trigonal NiPt2Au2 (No. 164) by ML-r2SCAN => formation energy 0.00 eV/atom
monoclinic divanadium pentoxide (No. 9), H(i) center by ML-HSE06 (remark: further charges may be stable) => transition level above valence band (+1/0) 2.42 eV
monoclinic Lu2O2(O2) (No. 12), Vac(Lu) center by ML-HSE06 (remark: further charges may be stable) => transition level above valence band (+1/0) 0.97 eV
tetragonal Th2Si3 (No. 119), (101) surface by ML-r2SCAN+rVV10 => surface energy 1.37 J/m2
monoclinic CuZnScTe3 (No. 12), Zn_Sc + Sc_Zn antisite pair, charge: 0 by ML-r2SCAN+rVV10 => energy to exchange two nearby atoms 1.40 eV
Gd2Zr2O7 (Cc) by ML-r2SCAN => predicted band gap 4.39 eV
monoclinic Si7H15BrN2O (No. 4) by ML-r2SCAN+rVV10 => hole mass 5.5 m_e
Mg9HgSe3S7 (Cm) by ML-r2SCAN (remark: without LO-TO splitting) => highest zone-center phonon frequency 376 cm-1
orthorhombic Bi3AlO6 (No. 36), Vac(O) center by ML-DD-RSH-CAM (remark: further charges may be stable) => transition level above valence band (+1/0) 3.21 eV
YGaAl2O6 (C2/c), (100) surface, from the bulk band edges by ML-r2SCAN => ionization energy 7.83 eV
V3Ge on ZnSe(001) by ML-r2SCAN with HSE06 band edges (remark: this method failed a lab check) => electron barrier 1.30 eV
orthorhombic SrPdMn2 (No. 63), (010) surface by ML-r2SCAN => work function 2.38 eV